Estimated by a model fitted to DFT

estimated r2SCAN+rVV10 gives a film of R3m BaTiO3(11-20) on P2_1/c Ca3WO6(010) a work of interfacial separation of 2.5 J/m2. estimated r2SCAN+rVV10 gives a film of Fm-3m Pd(100) on Pm-3n Nb3Te(100) a work of interfacial separation of 4.4 J/m2.